# Estimates from a network trained on simulations for possibly hypothetical materials (not simulated directly)

When Hf2Zn in I4/mmm is calculated with ML-r2SCAN meta-GGA, the phonon-limited resistivity at 300 K is 31.2 μΩ cm.
We ran ML-r2SCAN meta-GGA on Ga2PtLi in #225 and found that its phonon-limited resistivity at 300 K is 11.2 μΩ cm.